Predictions of a model fitted to DFT for possibly hypothetical materials (not simulated directly):

Compound; Symmetry; Method; log-log slope of magnetic moment versus volume
NiPt3Rh4Zn4; P42/mmc; ML-DFT (r2SCAN); 1.14